Machine-learning estimates, not calculations

{"formula": "B1 HoN(100) on a hexagonal CdS(11-20) substrate", "xc": "ML-estimated r2SCAN+rVV10", "work of separation [J/m²]": 0.78}
{"formula": "P4/mmm NbIr(110) on I4mm Pb2ZrTiO6(110) [perovskite (100)]", "xc": "ML-estimated r2SCAN+rVV10", "remark": "this method failed a lab check: work of separation", "work of separation [J/m²]": 2.94}